A fitted model's guesses (not simulated directly).

When Nd6TcO12 [R-3, no. 148] is calculated with ML-DFT-r2SCAN, the effective mass (holes) is 9.8 m₀.

We ran ML-DFT-r2SCAN on Sc5Ge2P2 [Cmce, no. 64] and found that its shear modulus of elasticity is 53 GPa.

We ran ML-r²SCAN+rVV10 on Ca2OF2 [Ibca, no. 73] and found that its B_0 is 85 GPa.

We ran ML-r²SCAN with HSE06 band edges on Bi_Ge in MgGa2GeN4 [I-42m, no. 121] (remark: further charges may be stable) and found that its (0/-) defect level above the top of the valence band is 2.98 eV.

We ran ML-DFT-r2SCAN on Nb-doped Pt at 900 K and found that its free energy of solute segregation to grain boundaries is -0.04 eV.

When amorphous Si67Y19Ti14 oxide is calculated with an ML model of a learned potential, the mass density (ρ) is 2.90 g/cm^3.

We ran ML-r²SCAN+U on NaSrCeF6 [P3, no. 143] (remark: without LO-TO splitting) and found that its highest Γ-point phonon frequency is 410 1/cm.

When the ThTe2I2 homobilayer is calculated with ML-r²SCAN+rVV10 (remark: this method failed a lab check), the work of separation is 0.214 J m⁻².